| compound | symmetry | system | functional | surface energy [J/m2] |
|---|---|---|---|---|
| ε-Cu₁₅Si₄ | - | (111) surface plane | ML-r2SCAN | 1.48 |
| BaMgBeN₂ | Pc | (010) surface plane | ML-r2SCAN | 0.94 |
| Fe2PdS4 | Fd-3m | (100) surface | ML-r²SCAN+rVV10 | 0.75 |
| Hf₂Sc₁₂N₄O₃ | R3m | (112̄0) surface plane | ML-PBEsol | 1.61 |
| Mg₄CdS₅ | I4̄ | (132) surface plane | ML-r²SCAN+rVV10 | 0.75 |
| Ca₄W₃Ge | Pmm2 | (001) surface plane | ML-r2SCAN | 0.41 |
| Ca₂Pd₃Ga | Pmc2₁ | (110) surface plane | ML-r2SCAN | 1.03 |
| Cs₂KSe₃S₂O₄ | R3̄ | (21̄1̄6) surface plane | ML-r²SCAN+rVV10 | 0.24 |